{"compound": "Zn₀.₃₇₅Mg₀.₆₂₅Se₀.₆₂₅Te₀.₃₇₅/Zn₀.₄₃₇₅Cd₀.₁₈₇₅Mg₀.₃₇₅Se₀.₅₆₂₅Te₀.₄₃₇₅ interface grown on ZnTe(001)", "method": "ML-HSE06 + spin-orbit coupling", "remark": "this method failed a lab check", "ΔEv (Zn₀.₃₇₅Mg₀.₆₂₅Se₀.₆₂₅Te₀.₃₇₅ relative to Zn₀.₄₃₇₅Cd₀.₁₈₇₅Mg₀.₃₇₅Se₀.₅₆₂₅Te₀.₄₃₇₅) [eV]": -0.2}
{"compound": "In₀.₈₁₂₅Ga₀.₁₈₇₅Sb/Cd₀.₈₁₂₅Mg₀.₁₈₇₅Te interface grown on Hg₀.₃₁₂₅Mg₀.₆₈₇₅Te(001)", "method": "ML-HSE06 + spin-orbit coupling", "remark": "this method failed a lab check", "ΔEv (In₀.₈₁₂₅Ga₀.₁₈₇₅Sb relative to Cd₀.₈₁₂₅Mg₀.₁₈₇₅Te) [eV]": 0.8}
{"compound": "In₀.₆₂₅Ga₀.₃₇₅P/In₀.₂₅Ga₀.₇₅P interface grown on GaAs(001)", "method": "ML-HSE06 + spin-orbit coupling", "remark": "this method failed a lab check", "ΔEv (In₀.₆₂₅Ga₀.₃₇₅P relative to In₀.₂₅Ga₀.₇₅P) [eV]": 0.0}
{"compound": "In₀.₁₂₅Ga₀.₈₇₅As₀.₁₈₇₅Sb₀.₈₁₂₅/AlSb interface grown on GaSb(110)", "method": "ML-HSE06 + spin-orbit coupling", "remark": "this method failed a lab check", "ΔEv (In₀.₁₂₅Ga₀.₈₇₅As₀.₁₈₇₅Sb₀.₈₁₂₅ relative to AlSb) [eV]": 0.4}
{"compound": "AlSb/Al0.75Ga0.25Sb on InP(001)", "method": "ML-HSE06 + spin-orbit coupling", "remark": "this method failed a lab check", "ΔEv (AlSb relative to Al₀.₇₅Ga₀.₂₅Sb) [eV]": -0.1}
{"compound": "In₀.₂₅Al₀.₂₅Ga₀.₅As₀.₇₅P₀.₂₅/In₀.₂₅Al₀.₇₅As interface grown on GaAs(001)", "method": "ML-HSE06 + spin-orbit coupling", "remark": "this method failed a lab check", "ΔEv (In₀.₂₅Al₀.₂₅Ga₀.₅As₀.₇₅P₀.₂₅ relative to In₀.₂₅Al₀.₇₅As) [eV]": 0.1}
{"compound": "In₀.₄₃₇₅Ga₀.₅₆₂₅As/Si₀.₁₂₅Ge₀.₈₄₃₇₅Sn₀.₀₃₁₂₅ interface grown on GaSb(110)", "method": "ML-HSE06 + spin-orbit coupling", "remark": "this method failed a lab check", "ΔEv (In₀.₄₃₇₅Ga₀.₅₆₂₅As relative to Si₀.₁₂₅Ge₀.₈₄₃₇₅Sn₀.₀₃₁₂₅) [eV]": -0.5}
{"compound": "InN/ZnO on GaN(0001)", "method": "ML-HSE06 + spin-orbit coupling", "remark": "this method failed a lab check", "ΔEv (InN relative to ZnO) [eV]": 0.7}
{"compound": "In₀.₈₇₅Ga₀.₁₂₅As/In₀.₈₇₅Al₀.₁₂₅P interface grown on InP(001)", "method": "ML-HSE06 + spin-orbit coupling", "remark": "this method failed a lab check", "ΔEv (In₀.₈₇₅Ga₀.₁₂₅As relative to In₀.₈₇₅Al₀.₁₂₅P) [eV]": 0.6}
{"compound": "In0.875Ga0.125As/CdSe on InAs0.8125Sb0.1875(001)", "method": "ML-HSE06 + spin-orbit coupling", "remark": "this method failed a lab check", "ΔEv (In₀.₈₇₅Ga₀.₁₂₅As relative to CdSe) [eV]": 0.8}
{"compound": "In0.3125Ga0.6875As/ZnS0.5625Te0.4375 on GaAs(001)", "method": "ML-HSE06 + spin-orbit coupling", "remark": "this method failed a lab check", "ΔEv (In₀.₃₁₂₅Ga₀.₆₈₇₅As relative to ZnS₀.₅₆₂₅Te₀.₄₃₇₅) [eV]": 0.6}
{"compound": "AlAs₀.₆₈₇₅Sb₀.₃₁₂₅/GaAs₀.₇₅Sb₀.₂₅ interface grown on In₀.₅Al₀.₅As(001)", "method": "ML-HSE06 + spin-orbit coupling", "remark": "this method failed a lab check", "ΔEv (AlAs₀.₆₈₇₅Sb₀.₃₁₂₅ relative to GaAs₀.₇₅Sb₀.₂₅) [eV]": -0.5}
{"compound": "Al₀.₁₂₅Ga₀.₈₇₅Sb/In₀.₁₂₅Al₀.₈₇₅Sb interface grown on In₀.₃₁₂₅Al₀.₆₈₇₅Sb(001)", "method": "ML-HSE06 + spin-orbit coupling", "remark": "this method failed a lab check", "ΔEv (Al₀.₁₂₅Ga₀.₈₇₅Sb relative to In₀.₁₂₅Al₀.₈₇₅Sb) [eV]": 0.4}
{"compound": "Al₀.₃₁₂₅Ga₀.₆₈₇₅As₀.₄₃₇₅P₀.₅₆₂₅/MgS interface grown on GaAs(110)", "method": "ML-HSE06 + spin-orbit coupling", "remark": "this method failed a lab check", "ΔEv (Al₀.₃₁₂₅Ga₀.₆₈₇₅As₀.₄₃₇₅P₀.₅₆₂₅ relative to MgS) [eV]": 2.4}
{"compound": "In0.875Ga0.125As/In0.1875Al0.3125Ga0.5As on InP(001)", "method": "ML-HSE06 + spin-orbit coupling", "remark": "this method failed a lab check", "ΔEv (In₀.₈₇₅Ga₀.₁₂₅As relative to In₀.₁₈₇₅Al₀.₃₁₂₅Ga₀.₅As) [eV]": 0.2}
{"compound": "Al₀.₈₁₂₅Ga₀.₁₈₇₅As₀.₆₂₅Sb₀.₃₇₅/In₀.₃₁₂₅Ga₀.₆₈₇₅P interface grown on GaAs(001)", "method": "ML-HSE06 + spin-orbit coupling", "remark": "this method failed a lab check", "ΔEv (Al₀.₈₁₂₅Ga₀.₁₈₇₅As₀.₆₂₅Sb₀.₃₇₅ relative to In₀.₃₁₂₅Ga₀.₆₈₇₅P) [eV]": 0.6}